At the ML-DFT-r2SCAN level, ZrAl6Ag5MoRu (Amm2) shows a states at the Fermi level of 0.36 per eV per atom.
At the ML-DFT-r2SCAN level, Nb₆AlSn (Pm3̄, no. 200) shows a states at the Fermi level of 1.4 per eV per atom.
At the ML-DFT-r2SCAN level, O₂Ir₄SnGe₃ (P4̄m2, no. 115) shows a states at the Fermi level of 0.28 per eV per atom.
At the ML-r2SCAN+rVV10 level, Y₈SnAs₃S₄ (R3̄m, no. 166) shows a states at the Fermi level of 0.29 per eV per atom.
According to ML-DFT-r2SCAN, Sc₃V₂Ga₃ (P6₃/mcm, no. 193) has a states at the Fermi level of 0.47 per eV per atom.
According to ML-r2SCAN+rVV10, La2YPd3Sb4 (P-4m2) has a states at the Fermi level of 0.33 per eV per atom.
At the ML-DFT-r2SCAN level, Sr₂CdRuO₆ (P3̄1m, no. 162) shows a states at the Fermi level of 0.46 per eV per atom.
According to ML-DFT-r2SCAN, La2YMgZnAu (Imm2) has a states at the Fermi level of 0.8 per eV per atom.